These calculated values have been blurred a little, so none is exact.

As for HfN(100)/ML GaS (remark: the sheet didn't stay whole), the unrelaxed work of separation W_sep with approximate r2SCAN+rVV10 comes out at about 1.3 J/m2.
The approximate r²SCAN functional places the activation barrier for 3D migration (upper bound) for Ga_{i} diffusion in α-quartz silicon dioxide (+1 charge state) at 1.12 eV.
Next is SrPd2(110)/RuO2(100), where approximate r2SCAN+rVV10 puts the interfacial work of separation at 2.74 J/m2.
The segregation energy relative to the bulk obtained with approximate r2SCAN (VASP, relaxed) for B_i in the film of the a-Ti0.50(Si,Ge)0.50/Si0.5Ge0.5 contact stack (site 1, neighbors Ti ×2 and Ge ×1, sample #2) is 0.43 eV.
The short answer is that the approximate HSE energy with respect to the main interfacial site when replacing Si in the first atomic layer of silicon for Bi_Ge or Bi_Si at the Ge/Si(001) interface (sheet concentration of 1.69×10¹⁴ atoms/cm²) is about 0.01 eV.
According to approximate HSE, the energy of segregation from the silicon interior to the interface for tin substituted for germanium or silicon at the interface of Si0.75Ge0.25 grown on Si(110) (sheet concentration of 1.19×10¹⁴ atoms/cm²) (remark: the alloy is an ordered stand-in) equals about 0.01 eV.
For reference, the approximate r²SCAN segregation energy E_seg from the GaSb interior for P in place of Sb at the interface of InAs on GaSb(001) (1.33×10¹⁴ per cm²) is -0.17 eV.
Question: For a vertical BiOCl/HfNCl heterostructure of monolayers, what is the conduction band lineup (top layer measured from the bottom layer) in approximate r2SCAN+rVV10 with HSE06 band edges? Answer: -0.37 eV.
The approximate r²SCAN value of the (−1/−2) defect level above the top of the valence band for scandium substituting for hafnium paired with silicon substituting for hafnium (Sc_{Hf}–Si_{Hf}) in hafnium dioxide (Pca21, No. 29) is 4.44 eV.
What does approximate r²SCAN give for the lowest calculated energy vs. the NN pair (charge -2, separation 4.33 Å) of calcium substituting for yttrium paired with nitrogen substituting for oxygen (Ca_{Y}–N_{O}) in C-type yttrium(III) oxide? about -0.14 eV.
The approximate r2SCAN (VASP, unrelaxed) result for the segregation energy relative to the bulk of As in a void of the film (site 3, with 2 Ti and 6 Si as neighbours) at a contact of amorphous Ti0.50Si0.50 on Si, sample 6 is 3.13 eV.
If approximate r²SCAN is used for In0.5Ga0.5P on GaAs(001) with F incorporated interstitially at the interface (sheet concentration of 0.78×10¹⁴ atoms/cm²), the resulting segregation energy E_seg from the GaAs interior is -0.22 eV.
Estimated lowest calculated energy vs. the NN pair (charge 0, separation 5.91 Å) for cadmium substituting for indium paired with silicon substituting for indium (Cd_{In}–Si_{In}) in zinc-blende indium(III) phosphide (F-43m, No. 216) (approximate r²SCAN): 0.0 eV.
In the approximate r2SCAN+rVV10 with HSE06 band edges description of monolayer MoSi2N4 on Cr(110) (remark: this method failed a lab check: a barrier's change between two contacts, against spectra), the hole injection barrier is about 2.73 eV.
The average segregation energy per defect obtained with approximate r²SCAN for a Σ9(114) grain boundary in Mo with O in hole 3 and O for its roomy atom and O for its tight atom is -2.1 eV.
